ML-r2SCAN+rVV10 gives Ba3PtP4 [Immm] a figure of merit ρ_0λ of 88 ×10⁻¹⁶ Ω m².